Output of a DFT surrogate for possibly hypothetical materials (not first-principles results)

## ThAl2CoSiGe (R32)
ML-DFT (r2SCAN) results
plasma energy in r2SCAN: 2.49 eV